1. Ac3AgS2 (Cmcm): ML-DFT-HSE06 predicted band-gap energy 0.00 eV
2. Os on GaN(000-1): ML-r²SCAN with HSE06 band edges (remark: this method failed a lab check) φBn 1.23 eV
3. Se44Te31Hf25 glass: ML-DFT-r2SCAN (remark: a learned potential made the glass) DC dielectric constant 20.2
4. AlZn11CrPt5 (I4/mmm, #139): ML-DFT-r2SCAN intrinsic resistivity at 300 K 17.1 micro-ohm cm
5. Ca5O4S (R-3m, #166), N_{O} defect: an ML model of the study of a defect (r²SCAN, against HSE06's band edges, with one trapped carrier's self-interaction removed) (remark: further charges may be stable) ΔHf of the defect at EF = E_VBM + Eg/2 in its most favorable growth limit 0.68 eV
6. Y6RhAl2 (10-10) surface (P-62m, #189): ML-DFT-r2SCAN electron work function 3.12 eV
7. amorphous silicon aluminum yttrium oxynitride (Al/(Si+Al+Y) = 0.25, Y/(Si+Al+Y) = 0.19, N/(N+O) = 0.32): ML-DFT-r2SCAN (remark: a learned potential made the glass) DC dielectric constant 9.3
8. LaZr4ScBi3O3 (Amm2, #38): ML-DFT-r2SCAN E_form -1.82 eV atom⁻¹